To the reader: each result here is what a machine-learned model estimates the named functional would give, not a calculation or measurement. Some random noise has been added.

Based on ML-estimated r2SCAN, the solute segregation energy (energy with the dopant at its preferred interface site less that with it in the semiconductor) for the Zr interstitial at the interface that SiGe(001) forms with amorphous Dy2O3 (remark: an idealized interface; a learned potential made the glass) is estimated at -6.0 eV.
In this work, the interstitial binding energy (relative to the existing neutral cluster and a distant neutral interstitial, positive if bound) for the defect in Si (Fd-3m) made by adding the Cr interstitial to a vacancy decorated with two Al on adjacent substitutional sites at the ML-estimated HSE06 level is 2.3 eV.
We report the ML-estimated r2SCAN solute segregation energy (energy with the dopant at its preferred interface site less that with it in the semiconductor) for interstitial H at the HfH2 (relaxed from COD 2310961)/Si(111) interface (remark: an idealized interface) as about -1.1 eV.
ML-estimated HSE06 predicts the binding energy (separated minus paired, all defects neutral) for substitutional Cu on the Zr site paired with P at a site normally held by O at nearest-neighbour distance in zircon, ZrSiO4 to be 5.2 eV.
The short answer is that the ML-estimated HSE06 pair dissociation energy (energy needed to split the neutral pair into isolated neutral defects) for Li substituting for Ge adjacent to substitutional Mn on the Ge site in SiGe (F-43m) is about 0.9 eV.
